SrCr6O4S4 (space group P1) | ML-DFT-r2SCAN | C$_{44}$ 31 GPa
Ni3Pd4Rh2 (space group I41/a) | ML-DFT-r2SCAN | 650 nm reflectance 72 %
B2 Fe5 Mo1 Zr2 (space group P4/mbm, No. 127) | ML-DFT-r2SCAN | density of states at the Fermi energy including spin-orbit interaction 0.31 per eV per atom
Ga4 Pt2 Sc3 (space group C2/m, No. 12) | ML-DFT-r2SCAN | 550 nm reflectance 51 %
Ag1 Pt6 Sb1 (space group Fm$\bar{3}$m, No. 225) | ML-DFT-r2SCAN | transverse sound velocity 1.7 km s⁻¹
Cu3 Fe12 Ge5 Na6 Si4 (space group Cmcm, No. 63) | ML-DFT-r2SCAN | ρ 5.0 g/cm³
Al1 H1 In2 Pd4 (space group R$\bar{3}$m, No. 166) | ML-DFT-r2SCAN | unscreened Drude ħω_p 6.9 eV
Pnma CaTiO3(100) on I4/mcm Hf2Ge(101) | ML-r2SCAN+rVV10 | minimum distance across the interface d$_{min}$ 2.0 Å
Rh5 Sc7 (space group C2/m, No. 12) | ML-DFT-r2SCAN | formation energy E$_f$ calculated with spin–orbit coupling (SOC) -0.9 eV atom⁻¹
B1 Sn1 (space group Fmmm, No. 69) | ML-DFT-r2SCAN | product of electrical resistivity ρ and carrier mean free path λ 14 ×10⁻¹⁶ Ω m²
At1 Cs4 O5 (space group I4, No. 79) | ML-r2SCAN shifted to the HSE06 gap | RI at 589 nm (along c) 1.9
SrAl2As2 (space group P-43m), at 300 K | ML-DFT-r2SCAN | thermal diffusivity of the lattice 4 mm²/s